Surrogate-model predictions

[estimated r²SCAN+rVV10] tetragonal In(101) on a hexagonal LaZn5(11-21) substrate: interfacial work of separation = 1.68 J/m²
[estimated r²SCAN+rVV10] Fm-3m Au(110) on I-42m V3S(110): interfacial work of separation = 2.57 J/m²
[estimated r²SCAN+rVV10] I4/mcm Mo5Ge3(100) on Fm-3m TaC(100): interfacial work of separation = 1.88 J/m²
[estimated r²SCAN+rVV10] cubic LuRh2(110) on a cubic Rh(111) substrate: interfacial work of separation = 3.95 J/m²